Read every value below as a machine-learned estimate of what the stated method would give, not as a calculation or measurement. Some random noise has been added.

Density functional theory with ML-predicted HSE puts the cumulative binding energy for a cluster of two As and two In substituted next to a vacancy in Si (remark: all defects neutral) at 6.3 eV.
Question: For a complex of the O interstitial and the Cl interstitial (O<sub>i</sub>–Cl<sub>i</sub>) in diamond-cubic germanium (Fd-3m), what is the binding energy (positive if they attract) (between neutral defects) in ML-predicted HSE? Answer: about 0.7 eV.
Next is interstitial sulfur paired with arsenic on a lattice site in Si, where ML-predicted HSE puts the pair binding energy (energy released on pairing) for neutral pair from neutral constituents at 0.4 eV.
Here the binding energy (positive if they attract) (between neutral defects) for Fe on Ge's site next to P on Si's site in zinc-blende SiGe (F-43m, an ordered alloy) is given by ML-predicted HSE as 1.8 eV.
In the ML-predicted HSE description of a lithium substitutional on silicon paired with gold at an interstitial site (Li$_{\mathrm{Si}}$–Au$_{\mathrm{i}}$) in zincblende SiGe (ordered alloy), the E$_{b}$ (> 0 is attractive) for neutral pair from neutral constituents is about 3.2 eV.
